Machine-learning estimates, not calculations

ML-estimated r2SCAN+rVV10 run on fcc silver(110)/tetragonal Hf5Te4(110) junction finished: work of separation = 1.27 J m-2
ML-estimated r2SCAN+rVV10 run on P-3m1 SrMg2N2(10-11) on Pnma BaI2(101) finished: work of separation = 0.28 J m-2
ML-estimated r2SCAN+rVV10 run on C15 HfMo2(111)/orthorhombic lanthanum chromite (110) junction (remark: this method failed a lab check: work of separation) finished: work of separation = 3.22 J m-2
ML-estimated r2SCAN+rVV10 run on CsCl-type TbZn(100)/B2 TbMg(110) junction finished: work of separation = 1.73 J m-2